Estimated by a model fitted to DFT

ML-estimated r2SCAN+rVV10 gives tetragonal NbTe4(100)/TiSi2(001) (Cmcm) an ideal work of separation (W_sep) of 0.8 J m⁻².
ML-estimated r2SCAN+rVV10 predicts that antiperovskite Ti3AlC(110)/tetragonal Sn(110) has an ideal work of separation (W_sep) of 3.68 J m⁻².
ML-estimated r2SCAN+rVV10 gives hexagonal Tc(0001)/rutile IrO2(101) an ideal work of separation (W_sep) of 3.96 J m⁻².
ML-estimated r2SCAN+rVV10 predicts that trigonal CaI2(0001)/cubic InSb(111)A has an ideal work of separation (W_sep) of 0.2 J m⁻².
ML-estimated r2SCAN+rVV10 predicts that hexagonal La(0001)/orthorhombic ThS2(001) (remark: this method failed a lab check: work of separation) has an ideal work of separation (W_sep) of 1.72 J m⁻².
ML-estimated r2SCAN+rVV10 predicts that γ′-Cu3Al(001)/scheelite CaWO4(101) (remark: this method failed a lab check: work of separation) has an ideal work of separation (W_sep) of 0.67 J m⁻².
ML-estimated r2SCAN+rVV10 gives Im-3m Nb(110) on Immm Ti3B4(001) an ideal work of separation (W_sep) of 3.39 J m⁻².
ML-estimated r2SCAN+rVV10 predicts that Fm-3m Au(110) on P-3m1 Ag2BaS2(10-11) (remark: this method failed a lab check: work of separation) has an ideal work of separation (W_sep) of 1.25 J m⁻².
ML-estimated r2SCAN+rVV10 predicts that a film of CoAl(110) on WSi2(110) (remark: this method has passed no lab check, and failed one on pairs that react) has a separation work of 4.11 J m⁻².
ML-estimated r2SCAN+rVV10 gives Im-3m Li(110) on R-3m PdCoO2(01-12) an ideal work of separation (W_sep) of 2.63 J m⁻².
ML-estimated r2SCAN+rVV10 predicts that a film of RuAl(110) on Sr-ended SrSnO3(010) (remark: this method failed a lab check: a work of adhesion's change between two substrates) has a separation work of 0.91 J m⁻².
ML-estimated r2SCAN+rVV10 predicts that cubic CoSi(111)/cubic LaRh2(111) has an ideal work of separation (W_sep) of 3.69 J m⁻².
ML-estimated r2SCAN+rVV10 predicts that P63/mmc Ti2GaC(0001) on F-43m GaN(111)A (remark: this method failed a lab check: work of separation) has an ideal work of separation (W_sep) of 5.04 J m⁻².
ML-estimated r2SCAN+rVV10 predicts that cubic ScAs(100)/bcc Cs(100) has an ideal work of separation (W_sep) of 0.64 J m⁻².
ML-estimated r2SCAN+rVV10 predicts that tetragonal Hf2Si(001)/cubic MgSe2(100) (remark: this method failed a lab check: work of separation) has an ideal work of separation (W_sep) of 3.55 J m⁻².
ML-estimated r2SCAN+rVV10 gives Pnnm CuSe2(010) on C2/m Ga4GeO8(20-1) (remark: this method failed a lab check: work of separation) an ideal work of separation (W_sep) of 0.27 J m⁻².
ML-estimated r2SCAN+rVV10 predicts that Pm-3m BaSnO3(100) on F-43m CdSe(110) has an ideal work of separation (W_sep) of 0.99 J m⁻².
ML-estimated r2SCAN+rVV10 predicts that Pm-3m NdZn(110) on Pm-3n W(110) has an ideal work of separation (W_sep) of 3.61 J m⁻².
ML-estimated r2SCAN+rVV10 predicts that a film of Ag(111) on TiAl-ended Ti3AlN(001) (remark: this method has passed no lab check, and failed one on pairs that react) has a separation work of 2.36 J m⁻².
ML-estimated r2SCAN+rVV10 predicts that cubic V3Ge(100)/tetragonal Mo5Si3(100) has an ideal work of separation (W_sep) of 4.58 J m⁻².
ML-estimated r2SCAN+rVV10 predicts that rock-salt InTe(100)/tetragonal MgF2(101) (remark: this method failed a lab check: work of separation) has an ideal work of separation (W_sep) of 0.43 J m⁻².
ML-estimated r2SCAN+rVV10 predicts that Sr(111) on YF3(001) (β-YF3 structure) (remark: this method failed a lab check: a work of adhesion's change between two substrates) has a separation work of 0.89 J m⁻².
ML-estimated r2SCAN+rVV10 gives tetragonal ZrSiS(001)/ε-ZnO2H2(001) (remark: this method failed a lab check: work of separation) an ideal work of separation (W_sep) of 0.82 J m⁻².
ML-estimated r2SCAN+rVV10 predicts that cubic Fe(110)/face-centered cubic Ag(111) has an ideal work of separation (W_sep) of 2.77 J m⁻².